Values estimated by a neural network:

crystal	symmetry	case	method	remark	result
FePbTe2S4	I-42m	-	ML-DFT-r2SCAN	-	plasma frequency 2.0 eV
cubic Co2FeGa (111)/monoclinic LuNbO4 (22-1) interface	-	-	ML-r2SCAN+rVV10	this method failed a lab check	work of separation 1.7 J/m²
CuO3H9F3	P21/c	-	ML-r2SCAN+U+rVV10	-	hole mass 18 m_e
InNi2CaPr	Cmmm	-	ML-DFT-r2SCAN	-	bulk modulus 65 GPa
MnTe2O6	P321	-	ML-r2SCAN+U	-	formation energy -1.4 eV/atom
Na–O-terminated diamond (111) interface	-	-	ML-DFT-r2SCAN	-	interface energy -3.0 J/m²
Li2SiH6	P42/mnm	-	ML-DFT-r2SCAN	-	formation energy -0.2 eV/atom
Sc3Se5	P-1	(1 1 0)-oriented surface	ML-r2SCAN+rVV10	-	ionization potential 5.8 eV
amorphous Ga0.14Ge0.32Si0.11Se0.43	-	-	ML-DFT-HSE06	a learned potential made the glass	estimated gap without tail states 1.9 eV
amorphous Si0.4Al0.39Ba0.21O1.595	-	-	ML-r2SCAN+rVV10	a learned potential made the glass	Young's modulus 68 GPa
ZnSr2SiS5	Cc	(0 2 1)-oriented surface, from the bulk band edges	ML-DFT-HSE06	-	ionization potential 6.2 eV
junction between In0.8125Ga0.1875P and In0.1875Al0.8125As0.75Sb0.25 grown on In0.5Al0.5As(001)	-	-	ML-HSE06 + SOC	this method failed a lab check	hole barrier from the first layer into the second -0.3 eV
junction between K0.5Ag0.5TaO3 and LaAlO3 grown on SrTiO3(001)	-	-	an ML model of a dielectric-dependent hybrid + SOC	this method failed a lab check	hole barrier from the first layer into the second 0.3 eV
Mg13Se7S6	R-3m	-	ML-DFT-r2SCAN	-	bulk modulus 71 GPa
NpY3K4S8	R-3m	-	ML-DFT-HSE06	-	estimated band gap 1.8 eV
Si25C23	P3m1	B(C)	ML-r2SCAN with HSE06 band edges	further charges may be stable	transition level above valence band (0/-1) 0.4 eV
Re (0001) on top of Mg-terminated KMgF3 (001)	-	-	ML-r2SCAN+rVV10 with HSE06 band edges	-	electron barrier 4.7 eV
Nb4Ti6Ba13O35	P21/c	Ba vacancy diffusion, ion charge: 2, path: the easiest	ML-HSE06 on a learned potential's paths	-	migration barrier 2.1 eV
amorphous Ni80P20 oxide	-	-	ML-r2SCAN+rVV10	a learned potential made the glass	density 4.7 g/cm³
orthorhombic FeAl3Si2 (001) contact on rhombohedral Al2O3 (0001)	-	-	ML-r2SCAN+rVV10 with HSE06 band edges	this method failed a lab check	electron barrier 3.4 eV
Al12ZnMg16	Cm	-	ML-DFT-r2SCAN	-	plasma frequency 4.3 eV
Tl2I3O9	P-1	(0 0 1)-oriented surface	an ML model of the study of adsorption in HSE06 (starting from r2SCAN's structures)	-	adsorption energy of H by HSE06 -0.2 eV
Ir2Ca2GeSi	P4mm	-	ML-DFT-r2SCAN	-	estimated band gap 0.0 eV
Sr5VTePbS6	Pmc21	at 300 K	ML-r2SCAN+rVV10	-	isotopically pure lattice thermal conductivity 1.5 W/(m K)